Estimated by a model fitted to DFT

4H-CSi, Pt dopant on a Si site complexed with a Sc dopant on a Si site by ML-HSE06 (remark: shallow levels aren't counted) → acceptor ionization energy (-1/0) 0.84 eV
baddeleyite (O₂Zr), La dopant on a Zr site complexed with a Si dopant on an O site by ML-estimated HSE06 (remark: shallow levels aren't counted) → acceptor ionization energy (-1/0) 3.18 eV